Predictions of a model fitted to DFT (not first-principles results).

We ran ML-r²SCAN on the (011) surface plane of Ba3PdAs (barium palladium arsenide) [#14] and found that its meta-GGA (r2SCAN) adsorption energy for *N is -0.5 eV.

We ran an ML model of the study of adsorption in HSE06 (starting from r²SCAN's structures) on SrGeN2(100) [#14] and found that its HSE06-calculated oxygen adsorption energy ΔE_O is 1.7 eV.

We ran ML-RPBE on CeTe7O16(11-3) [#2] and found that its RPBE adsorption energy of N is 2.6 eV.

When the (10-11) surface plane of SrNi3Ge2 (strontium nickel germanide) [#194] is calculated with ML-RPBE, the RPBE adsorption energy of N is 0.1 eV.

We ran an ML model of the study of adsorption in HSE06 (starting from r²SCAN's structures) on CaTeO3(010) [#62] and found that its HSE06-calculated hydrogen adsorption energy ΔE_H is 0.8 eV.

When Zr2As2Te(0001) [#194] is calculated with ML-RPBE, the RPBE adsorption energy of H is 0.6 eV.

When the (310) surface of YHfNbO6 [Pna21] is calculated with an ML model of the study of adsorption in HSE06+D4 (starting from r²SCAN's structures), the energy of adsorption of hydrogen from D4-corrected HSE06 is 0.1 eV.

When the (01-18) surface plane of LaHfTa2C4 (lanthanum hafnium tantalum carbide) [#160] is calculated with an ML model of the study of adsorption in HSE06+D4 (starting from r²SCAN's structures), the energy of adsorption of nitrogen from D4-corrected HSE06 is -1.0 eV.

When the (0001) surface of Fe8In7Ge5 [P3m1] is calculated with ML-RPBE, the RPBE adsorption energy of N is 0.6 eV.

We ran ML-RPBE on the (001) surface plane of Ta2In5 intermetallic [#15] and found that its RPBE adsorption energy of H is -0.3 eV.

When the (112) surface of MnRuSb6 [C2/m] is calculated with ML-RPBE, the energy of adsorption of CO (GGA-RPBE) is -1.3 eV.

We ran an ML model of the study of adsorption in HSE06 (starting from r²SCAN's structures) on the (111) surface of SrLaScTe4 [P2/m] and found that its adsorption energy E_ads of CO calculated with the HSE06 hybrid functional is -0.5 eV.

We ran ML-RPBE on pyrochlore iridate Ir2Y2O7(110) and found that its RPBE adsorption energy of N is 0.6 eV.

When the (010) surface plane of Mg3Ta8MnN16 (magnesium tantalum manganese nitride) [#8] is calculated with ML-RPBE, the energy of adsorption of OH (GGA-RPBE) is -0.9 eV.

We ran an ML model of the study of adsorption in HSE06+D4 (starting from r²SCAN's structures) on the (010) surface plane of SrFe4Au intermetallic [#65] and found that its energy of adsorption of sulfur from D4-corrected HSE06 is -2.8 eV.

When the (10-11) surface of ZrMgZn4 [R3m] is calculated with ML-RPBE, the RPBE adsorption energy of O is -1.2 eV.

We ran ML-r²SCAN on the (110) surface plane of LaPtCu4 intermetallic [#216] and found that its adsorption energy of CO calculated with the r²SCAN functional is -1.7 eV.

When the (112) surface plane of MnFeAu6 intermetallic [#123] is calculated with ML-r²SCAN, the meta-GGA (r2SCAN) adsorption energy for *H is -0.1 eV.

When Ti8C3ON3(0001) [#166] is calculated with ML-RPBE, the RPBE adsorption energy of N is -2.2 eV.

We ran ML-r²SCAN on the (001) surface of AsP3W8C3I [Pm] and found that its meta-GGA (r2SCAN) adsorption energy for *H is -0.2 eV.

When the (211) surface plane of AuPd4Si2 (gold palladium silicide) [#136] is calculated with an ML model of the study of adsorption in HSE06 (starting from r²SCAN's structures), the adsorption energy E_ads of OH calculated with the HSE06 hybrid functional is -0.5 eV.

When the (20-1) surface of Hf2NiGe3 [Cm] is calculated with ML-RPBE, the RPBE adsorption energy of C is 2.1 eV.

When the (01-12) surface of Li2Ga2Cu [R-3m] is calculated with ML-RPBE, the RPBE adsorption energy of H is 0.0 eV.

When the (010) surface plane of Au2InSn intermetallic [#59] is calculated with ML-RPBE, the RPBE adsorption energy of S is 0.0 eV.